# Properties predicted by machine learning for materials that may not exist (not calculations)

Calculations on F-43m CuCl(110) on Fm-3m KBr(100) with ML-r2SCAN+rVV10 with HSE06 band edges yield an electron barrier from the substrate into the film of -1.39 eV. With ML-r2SCAN+rVV10 with HSE06 band edges, we obtain for the calcium iodide (0001)/Ba5Nb4O15(0001) heterointerface an electron barrier from the substrate into the film of -0.60 eV. Calculations on the aluminum nitride (10-10)/hexagonal molybdenum ditelluride (0001) heterointerface, coincidence cell 2 with ML-r2SCAN+rVV10 with HSE06 band edges yield an electron barrier from the substrate into the film of 3.07 eV. With ML-r2SCAN+rVV10 with HSE06 band edges, we obtain for the lithium oxide (111)/boron phosphide (110) heterointerface an electron barrier from the substrate into the film of 4.59 eV. Calculations on the copper scandium oxide (11-22)/barium orthovanadate (01-15) heterointerface with ML-r2SCAN+rVV10 with HSE06 band edges yield an electron barrier from the substrate into the film of 1.06 eV. With ML-r2SCAN+rVV10 with HSE06 band edges, we obtain for the lead iodide (0001) [4H polytype]/neodymium orthoborate (101) heterointerface (remark: 4f levels left out) an electron barrier from the substrate into the film of -4.12 eV. Calculations on the sodium bifluoride (01-12)/silicon(111) heterointerface, coincidence cell 4 with ML-r2SCAN+rVV10 with HSE06 band edges yield an electron barrier from the substrate into the film of 2.30 eV. With ML-r2SCAN+rVV10 with HSE06 band edges, we obtain for the strontium chloride (111)/rhombohedral alumina(01-12) heterointerface an electron barrier from the substrate into the film of -1.34 eV. With ML-r2SCAN+rVV10 with HSE06 band edges, we obtain for the K2PtS2(001)/CaGe2O5(10-1) heterointerface, coincidence cell 2 an electron barrier from the substrate into the film of 0.81 eV. With ML-r2SCAN+rVV10 with HSE06 band edges, we obtain for I41/a BaWO4(101) on R-3m Ba3V2O8(0001) an electron barrier from the substrate into the film of 0.31 eV. Calculations on P3121 AlAsO4(0001) on P-3m1 Er2O2Se(0001) with ML-r2SCAN+rVV10 with HSE06 band edges (remark: 4f levels left out) yield an electron barrier from the substrate into the film of -0.73 eV. With ML-r2SCAN+rVV10 with HSE06 band edges, we obtain for the AlInP2(001) [zincblende (100)]/copper tantalum selenide (100) heterointerface an electron barrier from the substrate into the film of 0.65 eV. With ML-r2SCAN+rVV10 with HSE06 band edges, we obtain for the zinc-blende boron nitride (100)/lead telluride (100) heterointerface an electron barrier from the substrate into the film of 3.81 eV. With ML-r2SCAN+rVV10 with HSE06 band edges, we obtain for the manganese(II) fluoride (100)/barium hydride bromide (001) heterointerface an electron barrier from the substrate into the film of -0.28 eV. With ML-r2SCAN+rVV10 with HSE06 band edges, we obtain for the scandium phosphate (110)/CuRhO2(01-12) heterointerface an electron barrier from the substrate into the film of 1.59 eV. Calculations on the zinc selenide (110)/zinc aluminate (110) heterointerface, coincidence cell 2 with ML-r2SCAN+rVV10 with HSE06 band edges yield an electron barrier from the substrate into the film of -1.34 eV. Calculations on the monoclinic alumina(100)/bismuth oxyselenide (103) heterointerface with ML-r2SCAN+rVV10 with HSE06 band edges yield an electron barrier from the substrate into the film of 3.56 eV. With ML-r2SCAN+rVV10 with HSE06 band edges, we obtain for the potassium fluoride (100)/copper gallium telluride (110) heterointerface an electron barrier from the substrate into the film of 3.04 eV. With ML-r2SCAN+rVV10 with HSE06 band edges, we obtain for the potassium antimonide (0001)/zinc selenide (110) heterointerface an electron barrier from the substrate into the film of 0.64 eV. Calculations on the InGaP2(100) [zincblende (110)]/lanthanum gallate (100) heterointerface with ML-r2SCAN+rVV10 with HSE06 band edges yield an electron barrier from the substrate into the film of -0.50 eV. With ML-r2SCAN+rVV10 with HSE06 band edges, we obtain for P63/mmc Li3P(0001) on I4/mmm SnF4(001) an electron barrier from the substrate into the film of 0.91 eV. Calculations on P63mc MgTe(11-20) on I4/mmm Sr2ZnN2(001) with ML-r2SCAN+rVV10 with HSE06 band edges yield an electron barrier from the substrate into the film of 0.58 eV. With ML-r2SCAN+rVV10 with HSE06 band edges, we obtain for the calcium fluoride (110)/barium germanate (001) heterointerface an electron barrier from the substrate into the film of 1.85 eV. With ML-r2SCAN+rVV10 with HSE06 band edges, we obtain for R-3m RbDyO2(0001) on R-3 CaPtF6(01-12), fit 3 (remark: 4f levels left out) an electron barrier from the substrate into the film of 3.46 eV.